# Estimates from a network trained on simulations for materials that may not exist (not simulated directly)

melt-quenched amorphous Si0.5Y0.41Al0.07Ti0.02OxNy (N/(N+O) = 0.16) by ML-HSE06 (remark: a learned potential made the glass) → estimated electronic band gap taking tail states into account 4.38 eV
melt-quenched amorphous As18Ga20S62 by ML-r2SCAN+D3 (remark: a learned potential made the glass) → estimated gap without tail states 1.91 eV
melt-quenched amorphous Si0.8La0.2OxNy (N/(N+O) = 0.28) by ML-HSE06 (remark: a learned potential made the glass) → estimated electronic band gap taking tail states into account 4.54 eV
melt-quenched amorphous Si0.65Ta0.24Y0.11OxNy (N/(N+O) = 0.33) by ML-HSE06 (remark: a learned potential made the glass) → estimated electronic band gap taking tail states into account 3.58 eV
melt-quenched amorphous Ge11Sb8Se81 by ML-r2SCAN+D3 (remark: a learned potential made the glass) → estimated gap without tail states 1.52 eV
amorphous Se77Sc23 oxide by ML-HSE06 (remark: a learned potential made the glass) → estimated electronic band gap taking tail states into account 4.50 eV
melt-quenched amorphous Si0.48Sc0.43Al0.09OxNy (N/(N+O) = 0.17) by ML-r2SCAN (remark: a learned potential made the glass) → estimated electronic band gap taking tail states into account 3.43 eV
amorphous Ge45Se55 by ML-HSE06 (remark: a learned potential made the glass) → estimated gap without tail states 1.97 eV
melt-quenched amorphous Y0.46Al0.29Si0.25OxNy (N/(N+O) = 0.11) by ML-r2SCAN (remark: a learned potential made the glass) → estimated electronic band gap taking tail states into account 3.76 eV
amorphous Mg50Hf25Ge25 oxide by ML-HSE06 (remark: a learned potential made the glass) → estimated electronic band gap taking tail states into account 4.86 eV
amorphous Mg76Sc13Sb11 oxide by ML-r2SCAN (remark: a learned potential made the glass) → estimated electronic band gap taking tail states into account 3.29 eV
melt-quenched amorphous Si0.89La0.11OxNy (N/(N+O) = 0.18) by ML-HSE06 (remark: a learned potential made the glass) → estimated electronic band gap taking tail states into account 4.73 eV
melt-quenched amorphous As38Se31Te31 by ML-HSE06 (remark: a learned potential made the glass) → estimated gap without tail states 1.67 eV
amorphous Si61Sr39 oxynitride with 7% N by ML-HSE06 (remark: a learned potential made the glass) → estimated electronic band gap taking tail states into account 4.73 eV
amorphous Te36Ta34Al30 oxide by ML-HSE06 (remark: a learned potential made the glass) → estimated electronic band gap taking tail states into account 4.10 eV
melt-quenched amorphous Si0.76Ta0.16La0.08OxNy (N/(N+O) = 0.39) by ML-r2SCAN (remark: a learned potential made the glass) → estimated electronic band gap taking tail states into account 2.49 eV
melt-quenched amorphous Y2O3-doped SiO2 (19 mol% Y2O3) by ML-r2SCAN (remark: a learned potential made the glass) → estimated electronic band gap taking tail states into account 4.73 eV
melt-quenched amorphous As28S8Sb17Si11Te36 by ML-HSE06 (remark: a learned potential made the glass) → estimated gap without tail states 1.57 eV
amorphous Ge17As22Sb12Te49 by ML-HSE06 (remark: a learned potential made the glass) → estimated gap without tail states 1.33 eV
amorphous As71Mg18Sr11 oxynitride with 16% N by ML-r2SCAN (remark: a learned potential made the glass) → estimated electronic band gap taking tail states into account 2.85 eV
melt-quenched amorphous As16Ga10Ge11S13Se50 by ML-r2SCAN+D3 (remark: a learned potential made the glass) → estimated gap without tail states 1.74 eV
melt-quenched amorphous As45Ga20S12Te23 by ML-HSE06 (remark: a learned potential made the glass) → estimated gap without tail states 1.67 eV
melt-quenched amorphous Si0.6Al0.4OxNy (N/(N+O) = 0.27) by ML-r2SCAN (remark: a learned potential made the glass) → estimated electronic band gap taking tail states into account 3.70 eV
melt-quenched amorphous Si0.64Al0.36OxNy (N/(N+O) = 0.15) by ML-r2SCAN (remark: a learned potential made the glass) → estimated electronic band gap taking tail states into account 3.93 eV
melt-quenched amorphous As36Ni21S26Se5Si12 by ML-HSE06 (remark: a learned potential made the glass) → estimated gap without tail states 2.25 eV
melt-quenched amorphous Si0.49Ta0.3Y0.21OxNy (N/(N+O) = 0.23) by ML-HSE06 (remark: a learned potential made the glass) → estimated electronic band gap taking tail states into account 3.90 eV
melt-quenched amorphous As33Ga6S44Se17 by ML-r2SCAN+D3 (remark: a learned potential made the glass) → estimated gap without tail states 1.79 eV
melt-quenched amorphous Si0.8Al0.2OxNy (N/(N+O) = 0.2) by ML-HSE06 (remark: a learned potential made the glass) → estimated electronic band gap taking tail states into account 5.03 eV
amorphous Y50Ge50 oxynitride with 10% N by ML-r2SCAN (remark: a learned potential made the glass) → estimated electronic band gap taking tail states into account 3.45 eV
melt-quenched amorphous Al2O3/TiO2-doped SiO2 (13.6 mol% Al2O3 and 8 mol% TiO2) by ML-HSE06 (remark: a learned potential made the glass) → estimated electronic band gap taking tail states into account 4.72 eV
melt-quenched amorphous Al11As20Sb9Se60 by ML-r2SCAN+D3 (remark: a learned potential made the glass) → estimated gap without tail states 1.71 eV
melt-quenched amorphous SrO-Al2O3-SiO2 (32 mol% SiO2 and 18.3 mol% Al2O3, balance SrO) by ML-HSE06 (remark: a learned potential made the glass) → estimated electronic band gap taking tail states into account 5.11 eV